Machine-learning estimates, not calculations

{"compound": "Pa-3 FeS2(100) on P-4m2 InGaP2(100) [zincblende (110)]", "method": "ML-predicted r2SCAN+rVV10", "interface separation energy [J m-2]": 1.1}
{"compound": "P6₃/mmc Ti₂AlN(101̄0)/P4₂/mnm MgF₂(110) stack", "method": "ML-predicted r2SCAN+rVV10", "remark": "this method failed a lab check: work of separation", "interface separation energy [J m-2]": 0.9}
{"compound": "F4̄3m ZnTe(100)/P3̄m1 HfS₂(0001) stack", "method": "ML-predicted r2SCAN+rVV10", "interface separation energy [J m-2]": 0.3}
{"compound": "Pm3̄m Ti₃InN(110)/Ia3̄ La₂O₃(110) stack", "method": "ML-predicted r2SCAN+rVV10", "remark": "this method failed a lab check: work of separation", "interface separation energy [J m-2]": 2.6}
{"compound": "Pt₃Sn(111) bonded to MgO(001)", "method": "ML-predicted r2SCAN+rVV10", "remark": "this method failed a lab check: a work of adhesion's change between two substrates", "work of interfacial separation per unit area [J m-2]": 0.8}
{"compound": "C2/m Ni₃Sn₄(001)/Fm3̄m KBr(100) stack", "method": "ML-predicted r2SCAN+rVV10", "remark": "this method failed a lab check: work of separation", "interface separation energy [J m-2]": 0.3}
{"compound": "P6₃/mmc Nd(0001)/R3̄m Bi₂Se₃(0001) stack", "method": "ML-predicted r2SCAN+rVV10", "remark": "this method failed a lab check: work of separation", "interface separation energy [J m-2]": 1.9}
{"compound": "Pm3̄m TmTl(111)/P6₃/mmc Li₃As(101̄0) stack", "method": "ML-predicted r2SCAN+rVV10", "remark": "this method failed a lab check: work of separation", "interface separation energy [J m-2]": 1.2}
{"compound": "Pm3̄m HfRu(110)/Fm3̄m NbN(100) stack", "method": "ML-predicted r2SCAN+rVV10", "interface separation energy [J m-2]": 3.2}
{"compound": "Mg(0001) bonded to CaTiO₃(001)", "method": "ML-predicted r2SCAN+rVV10", "remark": "this method failed a lab check: a work of adhesion's change between two substrates", "work of interfacial separation per unit area [J m-2]": 0.9}
{"compound": "Pm-3m VRh3(110) on Fm-3m Pd(100)", "method": "ML-predicted r2SCAN+rVV10", "interface separation energy [J m-2]": 4.9}
{"compound": "Pnma Sr₂Sn(100)/Pmc2₁ AlGaN₂(100) [wurtzite (11-20)] stack", "method": "ML-predicted r2SCAN+rVV10", "interface separation energy [J m-2]": 1.2}
{"compound": "Fm3̄m Au(100)/Pm3̄m ZrRh₃(110) stack", "method": "ML-predicted r2SCAN+rVV10", "interface separation energy [J m-2]": 3.5}
{"compound": "R32 Ni₃S₂(101̄1)/P4₂/mnm IrO₂(110) stack", "method": "ML-predicted r2SCAN+rVV10", "interface separation energy [J m-2]": 1.5}
{"compound": "Tl(0001) bonded to OsO₂(110)", "method": "ML-predicted r2SCAN+rVV10", "remark": "this method has passed no lab check, and failed one on pairs that react", "work of interfacial separation per unit area [J m-2]": 1.4}
{"compound": "AgMg(110) bonded to TaN-terminated ε-TaN-type TaN(0001)", "method": "ML-predicted r2SCAN+rVV10", "remark": "this method has passed no lab check, and failed one on pairs that react", "work of interfacial separation per unit area [J m-2]": 2.3}
{"compound": "P6̄m2 TaN(112̄0)/P4/mmm MnGa(001) stack", "method": "ML-predicted r2SCAN+rVV10", "interface separation energy [J m-2]": 4}
{"compound": "Ce(111) on HfO2(100) (polar orthorhombic hafnia structure)", "method": "ML-predicted r2SCAN+rVV10", "remark": "this method failed a lab check: a work of adhesion's change between two substrates", "work of interfacial separation per unit area [J m-2]": 2}
{"compound": "Fd3̄m ScNi₂(100)/I4/mmm In(001) stack", "method": "ML-predicted r2SCAN+rVV10", "interface separation energy [J m-2]": 2.7}
{"compound": "Pm-3m K3AuO(110) on P42/nmc ZrO2(001)", "method": "ML-predicted r2SCAN+rVV10", "interface separation energy [J m-2]": 0.5}
{"compound": "C2/c Cu₆Sn₅(100)/Fm3̄m Ni(110) stack", "method": "ML-predicted r2SCAN+rVV10", "interface separation energy [J m-2]": 3.3}
{"compound": "C222₁ Y₃TaO₇(010)/Fd3̄m MgSc₂S₄(100) stack", "method": "ML-predicted r2SCAN+rVV10", "interface separation energy [J m-2]": 1.7}
{"compound": "Pmn21 WTe2(001) on P63mc CdSe(10-10)", "method": "ML-predicted r2SCAN+rVV10", "remark": "this method failed a lab check: work of separation", "interface separation energy [J m-2]": 0.3}
{"compound": "Pt3Sn(111) on NaCl(001) (rock salt structure)", "method": "ML-predicted r2SCAN+rVV10", "remark": "this method failed a lab check: a work of adhesion's change between two substrates", "work of interfacial separation per unit area [J m-2]": 0.4}